Q: What does ML-r²SCAN+rVV10 give for amorphous silicon hafnium oxide (Hf/(Si+Hf) = 0.39) (remark: a learned potential made the glass)?
A: The density is 4.70 g/cm³.

Task: estimate the ML-r²SCAN result for a-W–Nb–B (46 at.% W, 10 at.% Nb and 44 at.% B) (remark: a learned potential made the glass).
Answer: density 13.83 g/cm³

Task: estimate the ML-r²SCAN+rVV10 result for amorphous P51Cr49 oxide (remark: a learned potential made the glass).
Answer: density 3.53 g/cm³

Task: estimate the ML-r²SCAN+rVV10 result for amorphous indium gallium tin oxide (In<sub>0.58</sub>Ga<sub>0.32</sub>Sn<sub>0.1</sub>O<sub>1.55</sub>) (remark: a learned potential made the glass).
Answer: density 6.41 g/cm³

Task: estimate the ML-r²SCAN+rVV10 result for a-Nb–Te–S (16 at.% Nb, 75 at.% Te and 9 at.% S) (remark: a learned potential made the glass).
Answer: density 5.39 g/cm³

Q: What does ML-r²SCAN+rVV10 give for amorphous Si61Al39 oxynitride with 37% N (remark: a learned potential made the glass)?
A: The density is 2.85 g/cm³.

Task: estimate the ML-r²SCAN+rVV10 result for amorphous Si58Al37Na5 oxide (remark: a learned potential made the glass).
Answer: density 2.43 g/cm³

Task: estimate the ML-r²SCAN+rVV10 result for amorphous Si9Ge7Te79S5 (remark: a learned potential made the glass).
Answer: density 5.15 g/cm³

Task: estimate the ML-r²SCAN result for Ni–Co–Fe–B amorphous alloy (53 at.% Ni, 16 at.% Co, 15 at.% Fe and 16 at.% B) (remark: a learned potential made the glass).
Answer: density 8.32 g/cm³

Q: What does ML-r²SCAN give for Ni–Ta–B amorphous alloy (41 at.% Ni, 36 at.% Ta and 23 at.% B) (remark: a learned potential made the glass)?
A: The density is 12.55 g/cm³.

Task: estimate the ML-r²SCAN result for a-Co–K–C–N (38 at.% Co, 15 at.% K, 22 at.% C and 25 at.% N) (remark: a learned potential made the glass).
Answer: density 4.65 g/cm³

Task: estimate the ML-r²SCAN+rVV10 result for amorphous Zr78B12Al10 oxide (remark: a learned potential made the glass).
Answer: density 5.03 g/cm³

Task: estimate the ML-r²SCAN+rVV10 result for a-Si–Sb–Te–Se (33 at.% Si, 23 at.% Sb, 13 at.% Te and 31 at.% Se) (remark: a learned potential made the glass).
Answer: density 4.26 g/cm³

Q: What does ML-r²SCAN give for Fe–Hf–B–P amorphous alloy (58 at.% Fe, 6 at.% Hf, 6 at.% B and 30 at.% P) (remark: a learned potential made the glass)?
A: The density is 7.28 g/cm³.

Q: What does ML-r²SCAN+rVV10 give for amorphous Ge69Mo31 oxide (remark: a learned potential made the glass)?
A: The density is 3.98 g/cm³.

Task: estimate the ML-r²SCAN+rVV10 result for a-Nb<sub>0.4</sub>Al<sub>0.38</sub>Ti<sub>0.22</sub>O<sub>x</sub> (remark: a learned potential made the glass).
Answer: density 4.02 g/cm³